A fitted model's guesses for materials that may not exist.

amorphous Zr48Zn48Ni4 oxide | ML-r2SCAN+rVV10 (remark: a learned potential made the glass) | mass per unit volume: 5.56 g/cm^3
Ba₃Ti₂S₇ [Pnma] | ML-r2SCAN meta-GGA | shear elastic modulus: 23.3 GPa
HfMgZn₆ [I4/mcm] | ML-r2SCAN meta-GGA | bulk modulus K: 91 GPa
Na₆Si₂Ni₄Ag₃ [P3̄m1] | ML-r2SCAN meta-GGA | predicted E_gap: 0.00 eV
cubic Cs₂SnCl₆ (111)/hexagonal WSe₂ (0001) stack | ML-r2SCAN+rVV10 (remark: this method failed a lab check) | work of separation per unit area: 0.24 J/m2
BaPdGe₂O₆ [C2/c], (110)-oriented surface, from the bulk band edges | ML-r2SCAN meta-GGA | valence band maximum below the vacuum level: 5.55 eV
Cd₄BeTe₅ [Imm2] | ML-r2SCAN+rVV10 | formation energy: -0.48 eV/atom
aluminum zirconium hafnium yttrium oxynitride glass (Zr/(Al+Zr+Hf+Y) = 0.28, Hf/(Al+Zr+Hf+Y) = 0.11, Y/(Al+Zr+Hf+Y) = 0.03, N/(N+O) = 0.52) | ML-r2SCAN+rVV10 (remark: a learned potential made the glass) | E: 164 GPa
interface between Tc₃Ca and a-HfSiO₄ | ML-r2SCAN meta-GGA (remark: a learned potential made the glass) | unrelaxed W_sep: 2.07 J/m2
1L MoSi₂N₄ supported on NbN (100) | ML-r2SCAN+rVV10 | unrelaxed work of adhesion: 0.66 J/m2
InₓAl₁₋ₓAs (x = 0.9375)/InₓAl₁₋ₓSb (x = 0.1875) heterojunction on InP(001) | ML-HSE06 with spin–orbit coupling (remark: this method failed a lab check) | ΔE_v (In₀.₉₃₇₅Al₀.₀₆₂₅As relative to In₀.₁₈₇₅Al₀.₈₁₂₅Sb): -0.52 eV
BaBiVO₅ [P1̄], migration of the O interstitial, ion charge: -2, path: the easiest | ML-HSE06 on a learned potential's paths | activation barrier for hopping: 0.85 eV
Li₄MoO₅ [P1̄] | ML-r2SCAN meta-GGA | shear elastic modulus: 59 GPa
Co (0001)/BaF₂ (111) | ML-r2SCAN+rVV10 with HSE06 band edges | n-SBH: 3.29 eV
K₄Fe₂O₅ [C2/c], (111̄)-oriented surface, from the bulk band edges | ML-HSE06 hybrid DFT | valence band maximum below the vacuum level: 4.05 eV
K₂Sm₂ZrO₇ [R3̄c] | ML-HSE06 hybrid DFT | clamped-ion dielectric permittivity ε(∞): 3.31